ML estimates for possibly hypothetical materials:

La0.5Bi0.5Al0.5Lu0.5O3/SrZr0.75Hf0.25O3 interface grown on BaSn0.5Ge0.5O3(001) by an ML model of a dielectric-dependent hybrid + SOC (remark: this method failed a lab check) → conduction band offset Ec(SrZr0.75Hf0.25O3) − Ec(La0.5Bi0.5Al0.5Lu0.5O3) 0.97 eV
rhombohedral In1 Se1 Si1 (R-3m), substitutional N on the Se site (NSe) by ML-r²SCAN+rVV10 with HSE06 band edges (remark: further charges may be stable) → (0/-1) thermodynamic transition level above the valence band edge 0.17 eV
cubic CsF(110) deposited on antifluorite Li2O(111) by ML-r²SCAN+rVV10 (remark: this method failed a lab check) → work of separation per unit area 0.39 J/m²
two-layer Pd2SbTe2 by ML-r²SCAN+rVV10 (remark: this method failed a lab check) → separation energy per unit area 0.591 J/m²
VNi2Ga/6H-SiC(000-1) Schottky junction by ML-r2SCAN → interfacial energy 1.58 J/m²
rhombohedral monocalcium silicate (R-3m), interstitial O (O_{i}), optimal growth conditions for forming the defect by ML-r²SCAN with HSE06 band edges (remark: further charges may be stable) → midgap formation energy 2.84 eV
hexagonal Al6 Hf1 Rh5 Y2 (P63mc), neutral missing Y atom (VY), μ_Y at the Y-rich limit by ML-r2SCAN → ΔEf 3.68 eV
two-layer NbTcSe4 by ML-r²SCAN+rVV10 (remark: this method failed a lab check) → separation energy per unit area 0.355 J/m²
monoclinic Al1 Ba3 Gd1 O8 Ti1 (Pc) by ML-r2SCAN → bulk modulus B 94 GPa
AcPt2Zn4 (Immm), (011) surface by ML-r2SCAN → E_vac − EF 3.40 eV
rhombohedral Ni1 O1 Pb1 S2 (R3c) by ML-r2SCAN (remark: without LO-TO splitting) → maximum zone-center phonon frequency (no LO-TO splitting) 567 cm-1
trigonal Hf1 Pd3 Zn9 Zr11 (P3m1) by ML-r2SCAN → predicted bandgap energy 0.00 eV
a-Al2O3/V3Nb interface by ML-r2SCAN (remark: a learned potential made the glass; this method failed a lab check) → effective work function (EWF) 3.83 eV
Al80Co12Ta8 amorphous alloy by ML-r2SCAN (remark: a learned potential made the glass) → mass per unit volume 4.77 g cm⁻³
monoclinic N2 O1 Te2 Y4 (C2/m), (31-2) face by ML-r²SCAN+rVV10 → surface energy σ 0.80 J/m²
NaTaO3(001) with a Tl(0001) overlayer by ML-r²SCAN+rVV10 with HSE06 band edges → barrier height ΦBn 0.10 eV
monoclinic Co(HSeO3)2·2H2O (P21/c) by ML-r²SCAN+rVV10 → hole eff. mass 16.7 mₑ
cubic Mn3 Rh1 (Pm-3n), (210) face by ML-r²SCAN+rVV10 → E_vac − EF 4.25 eV
a-SiO2/Pt3Ag interface by ML-r2SCAN (remark: a learned potential made the glass; this method failed a lab check) → effective work function (EWF) 4.41 eV
hexagonal VB2(10-12)/tetragonal ScPO4(110) Schottky contact by ML-r²SCAN+rVV10 with HSE06 band edges (remark: this method failed a lab check) → barrier height ΦBn 1.76 eV
Ca3Gd2Zn3Ga3Os (P-1) by ML-r2SCAN → predicted bandgap energy 0.00 eV
R-3m KLaO2(0001) on F-43m BAs(111)B by ML-r²SCAN+rVV10 (remark: this method failed a lab check) → work of separation per unit area 0.49 J/m²
a-Te36Bi35S16P13 by ML-r²SCAN with HSE06's shift (remark: a learned potential made the glass; this method failed a lab check) → predicted Tauc optical gap 0.88 eV
monoclinic Hg2 Te3 Zn1 (Cc) by ML-r2SCAN → high-frequency dielectric constant 12.2